These calculated values have been blurred a little, so none is exact

h-BN, B occupying one N site adjacent to a single B atom replacing N by approximate HSE06 => energy released by the reaction B_N(0) + B_N(0) → B_N–B_N(0) 2.86 eV
InGaZnO4 [P2/m], interstitial hydrogen beside nitrogen substituting for oxygen, an ordered alloy by approximate HSE06 => stabilization energy of the pair in N_O(-1) + H_i(+1) → N_O–H_i(0) 1.62 eV
β-Ga2O3, N replacing an O atom next to Zr replacing a Ga atom by approximate HSE06 => binding energy associated with N_O(-1) + Zr_Ga(+1) → N_O–Zr_Ga(0) 0.04 eV
C [Fd-3m], Al on C's site next to N on C's site by approximate HSE06 => neutral complex dissociation energy 5.27 eV